ML-r²SCAN gives Hf2ZrAl2In3 (space group I4/mmm) a C_abs/V of a small sphere in water (400–700 nm) of 11.1 μm²/μm³.
ML-r²SCAN gives FeIrPdPt (space group I-4m2) a C_abs/V of a small sphere in water (400–700 nm) of 9.00 μm²/μm³.
ML-r²SCAN predicts that CrRh2Pt3 (space group Fddd) has a C_abs/V of a small sphere in water (400–700 nm) of 9.9 μm²/μm³.
ML-r²SCAN gives Ba7Ge3N2 (space group Cmmm) a C_abs/V of a small sphere in water (400–700 nm) of 15.5 μm²/μm³.
ML-r²SCAN gives Hf6Al2N (space group I4/mmm) a C_abs/V of a small sphere in water (400–700 nm) of 13.9 μm²/μm³.
ML-r²SCAN predicts that WPt6Zn (space group P4/mmm) has a C_abs/V of a small sphere in water (400–700 nm) of 7.82 μm²/μm³.
ML-r²SCAN predicts that SrPd2TiGa4 (space group Pca2_1) has a C_abs/V of a small sphere in water (400–700 nm) of 15.7 μm²/μm³.
ML-r²SCAN gives La2AuAl3 (space group Fmmm) a C_abs/V of a small sphere in water (400–700 nm) of 19.9 μm²/μm³.
ML-r²SCAN predicts that Ba6O3AlF2 (space group C2/m) has a C_abs/V of a small sphere in water (400–700 nm) of 29.4 μm²/μm³.
ML-r²SCAN predicts that Mg2Ni3Si5 (space group Cmc2_1) has a C_abs/V of a small sphere in water (400–700 nm) of 11.3 μm²/μm³.
ML-r²SCAN gives Ca2CuAl3 (space group Cm) a C_abs/V of a small sphere in water (400–700 nm) of 17.0 μm²/μm³.
ML-r²SCAN predicts that Ti2WZn (space group P4/mmm) has a C_abs/V of a small sphere in water (400–700 nm) of 10.8 μm²/μm³.
ML-r²SCAN gives La8Co9AgPd3Au3 (space group P-6m2) a C_abs/V of a small sphere in water (400–700 nm) of 15.4 μm²/μm³.
ML-r²SCAN gives La6Ti2ZnSi2Mo (space group P2/m) a C_abs/V of a small sphere in water (400–700 nm) of 14.4 μm²/μm³.
ML-r²SCAN gives Ti5Al4Ge6Ru9Pt18 (space group P-4) a C_abs/V of a small sphere in water (400–700 nm) of 9.7 μm²/μm³.
ML-r²SCAN predicts that Be2SrAg3O6 (space group P4/mmm) has a C_abs/V of a small sphere in water (400–700 nm) of 18.5 μm²/μm³.